Surrogate-model predictions for known or invented materials

When BaTi2Se5 [Cm] is calculated with ML-DFT (r2SCAN), the reflectance at 650 nm is 36.7 %.

When Ca3Al2Zn4 [C2/m] is calculated with ML-DFT (r2SCAN), the reflectance at 650 nm is 68.3 %.

When KLa3Fe [Amm2] is calculated with ML-DFT (r2SCAN), the reflectance at 650 nm is 58.2 %.

We ran ML-DFT (r2SCAN) on YNiRuGe2 [I-4m2] and found that its reflectance at 650 nm is 52.2 %.

We ran ML-DFT (r2SCAN) on Y2Pt14Si3 [R-3m] and found that its reflectance at 650 nm is 59.0 %.

When Sr7Zn14In7Co2Ge8 [P2/m] is calculated with ML-DFT (r2SCAN), the reflectance at 650 nm is 55.8 %.

We ran ML-DFT (r2SCAN) on VCrGa2FeGe2Ir [P3m1] and found that its reflectance at 650 nm is 51.5 %.

We ran ML-DFT (r2SCAN) on Y4RuTi2Al [R-3m] and found that its reflectance at 650 nm is 51.4 %.

When Ti3WMn2 [P4/mmm] is calculated with ML-DFT (r2SCAN), the reflectance at 650 nm is 55.0 %.

We ran ML-DFT (r2SCAN) on YFe4Pt2 [P2] and found that its reflectance at 650 nm is 58.2 %.

We ran ML-r2SCAN+rVV10 on LaZnInCu2S7 [R3m] and found that its reflectance at 650 nm is 23.0 %.

We ran ML-DFT (r2SCAN) on GdIr2P2 [I4/mmm] and found that its reflectance at 650 nm is 49.3 %.